Crystal, Space group, Method, Mean interband ε2 from 800 to 2500 nm
Mn4Hg, #87, ML-DFT-r2SCAN, 29.2
Sc4ClBaO, Cmcm, ML-DFT-r2SCAN, 23.7
ZrMn3Rh4, #42, ML-DFT-r2SCAN, 41.6
MgTiCo4PPd8, R3m, ML-DFT-r2SCAN, 45.0
RhInSb2, #64, ML-r²SCAN+rVV10, 32.0
NbZn, #123, ML-DFT-r2SCAN, 27.3
Sr3ZrTi3, P63/m, ML-r²SCAN+rVV10, 30.3
Ca3Ni4Si2, #12, ML-DFT-r2SCAN, 25.0
AlHf4Mo5, #123, ML-DFT-r2SCAN, 43.4
Ba2Mg6Ag3, #189, ML-DFT-r2SCAN, 44.6
RhPdIrSi, #216, ML-DFT-r2SCAN, 40.9
Ca2Ag3Ir2, C2/m, ML-DFT-r2SCAN, 33.1
Ti3TeB, #221, ML-DFT-r2SCAN, 25.4
FeBeSi2, I-4m2, ML-DFT-r2SCAN, 21.2
YZn9Al2, #141, ML-DFT-r2SCAN, 63.5
TiNiPtZn, #119, ML-DFT-r2SCAN, 36.9
La2Ru4GeAs3, #115, ML-DFT-r2SCAN, 24.1
Ru8O, #139, ML-DFT-r2SCAN, 92.2
Sc3Mg2Sb3, #189, ML-DFT-r2SCAN, 20.5
Pd5TeNi4, P4/mmm, ML-DFT-r2SCAN, 51.7
CdCo3Cu4P4, #12, ML-DFT-r2SCAN, 30.7
Zr8Al3Zn3P4Ru2, #20, ML-DFT-r2SCAN, 36.0
Sc4Ir2CuAg, #71, ML-DFT-r2SCAN, 30.6
ordered La2Ge0.5Si0.5, #15, ML-DFT-r2SCAN, 38.9
NbTa4Fe5, P4/mmm, ML-DFT-r2SCAN, 31.7
RuZnAl4, #141, ML-DFT-r2SCAN, 37.4
Ba6Ca5Y3Zn7Cu3, #31, ML-DFT-r2SCAN, 38.9
LaSn6Bi2, #12, ML-r²SCAN+rVV10, 68.7
LaAu3C3, #8, ML-DFT-r2SCAN, 18.1
CaMnSnC2, I-4m2, ML-DFT-r2SCAN, 17.5
Hg3Rh2RuIn3, #189, ML-DFT-r2SCAN, 37.4
Mg2Hf2Zr, I4/mmm, ML-DFT-r2SCAN, 42.8